compound & space group & system & theory & remark & result \\
\hline
In0.75Ga0.25As/In0.25Al0.75As0.5Sb0.5 on InAs0.625P0.375(001) & - & - & ML-HSE06 + SOC & this method failed a lab check & hole barrier from the first layer into the second -0.04 eV \\
lead pyrotantalate & Cmc2₁ & Cl incorporated on the O sublattice & ML-r2SCAN with HSE06 band edges & further charges may be stable & transition level above valence band (+1/0) 3.48 eV \\
MgZnGeO₄ & Imma & - & ML-DFT-r2SCAN & without LO-TO splitting & highest zone-center phonon 719 cm-1 \\
a-Si₀.₉₇Zr₀.₀₃O₁.₄₃N₀.₃₈ & - & - & ML-r2SCAN with HSE06's shift & a learned potential made the glass; this method failed a lab check & estimated Tauc gap 4.93 eV \\
Tl impurity in Ta at T = 650 K & - & - & ML-DFT-r2SCAN & - & free energy of segregation to grain boundaries -0.52 eV \\
Sr2TiO4 & P21/m & - & ML-DFT-r2SCAN & - & bulk modulus 66 GPa \\
Si₂AsP & R3m & - & ML-r2SCAN+rVV10 & without LO-TO splitting & highest zone-center phonon 537 cm-1 \\
LaCrO₄Br & C2/m & - & ML-DFT-r2SCAN & - & estimated band gap 1.11 eV \\
Ba₉Cu₁₄Sb₃As₁₁ & Pmma & - & ML-DFT (LDA) & - & shear modulus 35.8 GPa \\
SrF2 & Fm-3m & (110) surface & ML-r2SCAN+rVV10 & - & surface energy 0.72 J/m2 \\
Li₃Er₃Cr₂W₄O₂₄ & Ama2 & (010) facet, from the bulk band edges & ML-DFT-HSE06 & 4f levels left out & ionization potential 8.74 eV \\
Y₇In₃ & P6₃mc & (0001) facet & ML-DFT-r2SCAN & - & surface energy 1.06 J/m2 \\
In3NpF7 & Cm & - & ML-DFT-r2SCAN & - & formation energy -2.78 eV/atom \\
In₂UBr₆ & P2₁/c & - & ML-r2SCAN+U+rVV10 & - & estimated band gap 1.55 eV \\
Sr₂VO₃ & P3̄m1 & - & ML-r2SCAN+U & without LO-TO splitting & highest zone-center phonon 492 cm-1 \\
Ga₂TePt₃Se₆ & P1̄ & - & ML-DFT-r2SCAN & - & mean lattice thermal conductivity with one isotope of each element at 300 K by the Boltzmann equation in r2SCAN 6.4 W/(m K) \\
PaS₂I & Cmcm & (130) facet, from the bulk band edges & ML-r2SCAN+rVV10 & - & ionization potential 6.15 eV \\
GeTe₂S₆ & C2/m & (201̄) facet, from the bulk band edges & ML-r2SCAN+rVV10 & - & ionization potential 5.85 eV \\
AuCu₃/diamond(111) Schottky contact & - & - & ML-r2SCAN with HSE06 band edges & this method failed a lab check & electron barrier 4.20 eV \\
Ti2Al3Pt3Au4 & C2/m & (100) surface & an ML model of the study of adsorption in HSE06+D4 (starting from r2SCAN's structures) & - & adsorption energy of OH by HSE06+D4 -0.99 eV \\
Sr₃CoSN₂ & P4/mmm & - & ML-DFT-r2SCAN & - & hole mass 2.90 m_e \\
Ca₂TiNbO₆ & R3̄ & - & ML-r2SCAN+rVV10 & - & estimated band gap 0.00 eV \\
Mg(0001) on LiTaO3(10−10) (lithium niobate structure) & - & - & ML-r2SCAN+rVV10 & this method failed a lab check & work of separation 0.85 J/m² \\
Sr₄NbZn₆MoPt₈ & P4̄m2 & - & ML-DFT-r2SCAN & - & formation energy -0.66 eV/atom \\
GaAs/In0.5Al0.5P on Si0.375Ge0.625(001) & - & - & ML-HSE06 + SOC & this method failed a lab check & electron barrier from the first layer into the second 0.05 eV \\
CaYIrPd & F4̄3m & neutral Pd vacancy defect, Pd-rich & ML-DFT-r2SCAN & - & formation energy 1.15 eV \\
ZnPdF₆ & R3̄ & (Zn_Pd + Pd_Zn) defect complex, charge: 0 & ML-r2SCAN+U & - & energy to exchange two nearby atoms 2.14 eV \\
YLiSn₂S₄ & P1̄ & - & ML-DFT-r2SCAN & - & electron effective mass 0.43 m_e \\
PdCuGaF₇ & C2/c & neutral Ga vacancy defect, Ga-rich & ML-DFT-r2SCAN & - & formation energy 8.04 eV \\
Li₂CaZnAs₂ & P4̄m2 & - & ML-DFT-r2SCAN & - & electronic permittivity by r2SCAN 8.8 \\
Fe₂CrAg & Cm & - & ML-DFT-PBEsol & - & estimated band gap 0.00 eV \\
Ca(BrO3)2 & Fdd2 & - & ML-DFT-HSE06 & - & electronic permittivity 2.81 \\